Estimated by a model fitted to DFT

With surrogate r2SCAN+rVV10, we obtain for Ge(110) [Fd-3m] with a SrPd2(111) [Fd-3m] overlayer (remark: this method failed a lab check: work of separation) an ideal work of separation of 2 J/m^2.
With surrogate r2SCAN+rVV10, we obtain for Pmc21 AlInN2(010) [wurtzite (10-10)] on P2/c InNbO4(010) an ideal work of separation of 2.2 J/m^2.